These calculated values have been blurred a little, so none is exact

Formula	Symmetry	Case	Method	Remark	Binding energy E<sub>b</sub> ((C<sub>O</sub>–V<sub>O</sub>) (q = +6) from C<sub>O</sub> (q = +4) + V<sub>O</sub> (q = +2), positive means attraction) [eV]
β-Ga<sub>2</sub>O<sub>3</sub>	No. 12	C-for-O substitution paired with an O-site vacancy	approximate hybrid DFT (HSE06)	C_O–v_O(+6) may not be converged; the host may rearrange around C_O–v_O(+6)	-2.07